{"formula": "(01-12) rhombohedral NaOs6Te8 surface", "sg": "No. 148", "xc": "ML-r2SCAN", "γ_surf [J m⁻²]": 0.49}
{"formula": "(0 1 1) orthorhombic LaSc5Zn6 surface", "sg": "No. 71", "xc": "ML-r2SCAN", "γ_surf [J m⁻²]": 1.36}
{"formula": "Ba3BCNCl2", "sg": "Pnma", "case": "(100) surface", "xc": "ML-r2SCAN", "γ_surf [J m⁻²]": 0.39}
{"formula": "(1 1 2) orthorhombic LiY2Ca2AlB12 surface", "sg": "No. 25", "xc": "ML-r2SCAN", "γ_surf [J m⁻²]": 1.84}